According to ML-DFT (r2SCAN), amorphous Ga₀.₅₄Sr₀.₄₂Sc₀.₀₄OxNy (N/(N+O) = 0.27) (remark: a learned potential made the glass) has a predicted band gap including tail states of 2.42 eV.
At the ML-DFT (r2SCAN) level, amorphous Ta₀.₆₂Sc₀.₂₄Si₀.₁₄OxNy (N/(N+O) = 0.25) (remark: a learned potential made the glass) shows a predicted band gap including tail states of 2.79 eV.
According to ML-DFT (r2SCAN), amorphous Al39Si24Ta21La16 oxide (remark: a learned potential made the glass) has a predicted band gap including tail states of 4.06 eV.
According to ML-DFT (r2SCAN), amorphous Te₀.₅₆Al₀.₄₄OxNy (N/(N+O) = 0.35) (remark: a learned potential made the glass) has a predicted band gap including tail states of 1.95 eV.
According to ML-hybrid DFT (HSE06), amorphous Ge42Sb10S32Se16 (remark: a learned potential made the glass) has a predicted Eg (without band tails) of 1.84 eV.
At the ML-r²SCAN+D3 level, amorphous Ge15Ga17S68 (remark: a learned potential made the glass) shows a predicted Eg (without band tails) of 2.06 eV.
At the ML-hybrid DFT (HSE06) level, amorphous Ge₀.₅₄Mg₀.₄₆OxNy (N/(N+O) = 0.24) (remark: a learned potential made the glass) shows a predicted band gap including tail states of 3.67 eV.
According to ML-hybrid DFT (HSE06), amorphous Si₀.₈₇Y₀.₁₃OxNy (N/(N+O) = 0.24) (remark: a learned potential made the glass) has a predicted band gap including tail states of 4.71 eV.